To the reader: each result here is what a machine-learned model estimates the named functional would give, not a calculation or measurement. Some random noise has been added.

Turning to In(101) bonded to ZnO(11-20) with an amount of H equivalent to 0.58 ML in between (remark: this method failed a lab check: a work of adhesion's change between two substrates), the ML-predicted r2SCAN+rVV10 relaxed work of adhesion amounts to about 0.6 J/m^2.
System: Nb on Si's site next to interstitial B in zinc-blende SiGe (F-43m, an ordered alloy); functional: ML-predicted DFT-HSE06; binding energy (positive if they attract) (between neutral defects): 1.8 eV.
The short answer is that the ML-predicted DFT-HSE06 association energy for neutral pair from neutral constituents (positive if bound) for a complex of interstitial chromium and tantalum incorporated on the silicon sublattice in zircon (ZrSiO<sub>4</sub>) is 0.8 eV.
The entry for Na(110)/TiO2-terminated SrTiO<sub>3</sub>(001) with a sheet density of 1.3e15 B atoms per cm² between film and substrate (remark: this method failed a lab check: a work of adhesion's change between two substrates) records the ML-predicted r2SCAN+rVV10 relaxed work of separation (cost per unit area of detaching the film, with the impurity on the more favourable face) as 1.06 J/m^2.
For the association energy (neutral defects, isolated defects minus complex) of a lithium interstitial paired with a nickel interstitial in α-Ge, ML-predicted DFT-HSE06 yields 1.2 eV.
Question: For an Al interstitial neighboring a Pd atom occupying a Ti lattice site in tetragonal strontium titanium trioxide (I4/mcm), what is the binding energy of the complex for neutral defects (energy released on pairing) in ML-predicted DFT-HSE06? Answer: about 6.7 eV.
With the ML-predicted DFT-r2SCAN functional, the bulk-to-interface transfer energy (dopant energy at the best interface site minus that in the semiconductor) for an extra Sc atom between lattice sites at the buried interface of RhGe-covered Si(001) (remark: an idealized interface) works out to -2.94 eV.
